Estimates for ideal, clean interfaces

{"compound": "P63/mmc Ti3Al(0001) on Fm-3m Rh(111)", "method": "estimated r2SCAN+rVV10", "ideal work of separation [J/m²]": 5.89}